Machine-learning estimates, not calculations

[estimated r2SCAN+rVV10] Ta (110)/Be (10-10): interfacial work of separation = 4.84 J m-2
[estimated r2SCAN+rVV10] Pm-3m ScAl3(110) on P63/mmc MnBi(10-10): interfacial work of separation = 1.79 J m-2